Neural-network predictions for real and hypothetical materials (not calculations):

Calculations on the bismuth manganese tin selenide Bi₂MnSnSe₅ (I2₁2₁2₁) with ML-r2SCAN+rVV10 yield an effective mass of a hole (m*h) of 0.98 m₀.
With ML-r2SCAN+U, we obtain for the lanthanum bismuth potassium oxide LaBiK₂O₆ (Pmc2₁) an effective mass of a hole (m*h) of 6.9 m₀.
Calculations on the hafnium zirconium titanium nitride Hf₄ZrTiN₈ (P1̄) with ML-r²SCAN yield an effective mass of a hole (m*h) of 0.83 m₀.
Calculations on C16H12ClFO2S (P-1) with ML-r2SCAN+rVV10 yield an effective mass of a hole (m*h) of 9.9 m₀.
With ML-r²SCAN, we obtain for the calcium yttrium silver sulfide Ca₃Y₃AgS₈ (R3̄m) an effective mass of a hole (m*h) of 1.02 m₀.
Calculations on the strontium uranium cadmium oxide SrUCd₂O₆ (Pnnm) with ML-r²SCAN yield an effective mass of a hole (m*h) of 2.18 m₀.
With ML-r2SCAN+U+rVV10, we obtain for Mn₄NiO₄(TeO₃)I₂ (P2₁/m) an effective mass of a hole (m*h) of 2.67 m₀.
With ML-r²SCAN, we obtain for Ca₃WO₅F₂ (Pnma) an effective mass of a hole (m*h) of 4.1 m₀.
With ML-r2SCAN+rVV10, we obtain for the sodium magnesium indium chloride NaMgInCl₆ (P3̄1c) an effective mass of a hole (m*h) of 6.7 m₀.
With ML-HSE06 with spin-orbit coupling where it matters, averaged at 300 K, over all directions, we obtain for the dysprosium thallium tin selenide DyTlSnSe₃ (P2) (carriers: holes) an average hole effective mass (HSE06) of 0.33 m₀.
With ML-r2SCAN+rVV10, we obtain for C19H16F2O4 (P1) an effective mass of a hole (m*h) of 13.2 m₀.
Calculations on RaCaV₂As₂O₁₂ (P1̄) with ML-r²SCAN yield an effective mass of a hole (m*h) of 6.5 m₀.
With ML-r²SCAN, we obtain for the radium lutetium fluoride RaLu₂F₈ (C2/m) an effective mass of a hole (m*h) of 7.8 m₀.
With ML-r²SCAN, we obtain for the calcium bismuth ruthenium oxide CaBiRuO₆ (P3̄1c) an effective mass of a hole (m*h) of 5.7 m₀.
Calculations on C₁₆H₂₆N₂S₂ (P1̄) with ML-r2SCAN+rVV10 yield an effective mass of a hole (m*h) of 7.5 m₀.
With ML-r2SCAN+rVV10, we obtain for KAtBr₂ (R3̄m) an effective mass of a hole (m*h) of 1.88 m₀.
Calculations on ScSb₃Te₆ (R3m) with ML-HSE06+SOC yield an effective mass of a hole (m*h) of 0.279 m₀.
With ML-r2SCAN+U, we obtain for ZnCCo₂O₆ (P1̄) an effective mass of a hole (m*h) of 4.7 m₀.
With ML-r²SCAN, we obtain for Sr6Co(CN2)2N3 (P21212) an effective mass of a hole (m*h) of 7.5 m₀.
With ML-r2SCAN+rVV10, we obtain for UHSeCl (P4̄m2) an effective mass of a hole (m*h) of 6.6 m₀.
With ML-r²SCAN, we obtain for Er₂B₂O₅Cl₂ (Pbam) an effective mass of a hole (m*h) of 3.07 m₀.
Calculations on K₃Na₂Tl₁₄Bi₃Cl₂₈ (R3) with ML-r2SCAN+rVV10 yield an effective mass of a hole (m*h) of 2.47 m₀.
Calculations on Lu₄N₂O₃ (C2/m) with ML-r²SCAN yield an effective mass of a hole (m*h) of 1.13 m₀.
With ML-r2SCAN+rVV10, we obtain for YMnInSe3 (Cmcm) an effective mass of a hole (m*h) of 0.88 m₀.
Calculations on Cu₂CdSiS₄ (I4̄2m) with ML-r2SCAN+rVV10 yield an effective mass of a hole (m*h) of 1.11 m₀.
Calculations on Li₂HgGeTe₄ (I4̄2m) with ML-r2SCAN+rVV10 yield an effective mass of a hole (m*h) of 0.58 m₀.
Calculations on C6F5CrN2O2S (Pccm) with ML-r2SCAN+rVV10 yield an effective mass of a hole (m*h) of 9.2 m₀.
Calculations on C₁₈H₈BrClF₂O₃ (P1̄) with ML-r2SCAN+rVV10 yield an effective mass of a hole (m*h) of 8.1 m₀.
With ML-r2SCAN+rVV10, we obtain for Rb2NaTlBr4 (P2/m) an effective mass of a hole (m*h) of 2.00 m₀.
Calculations on Ag2BeBr4 (I-42m) with ML-r2SCAN+rVV10 yield an effective mass of a hole (m*h) of 1.89 m₀.
Calculations on Sr2BiWO6 (P21/c) with ML-r2SCAN+U yield an effective mass of a hole (m*h) of 1.70 m₀.
With ML-r²SCAN, we obtain for the magnesium copper lanthanum oxide Mg₂CuLaO₄ (C2/m) an effective mass of a hole (m*h) of 3.4 m₀.